Machine-learning estimates for known or invented materials:

Calculations on the (100) surface of Ac2GaAlO6 (space group Fm-3m) with ML-r²SCAN yield a surface energy per unit area of 1.56 J m⁻².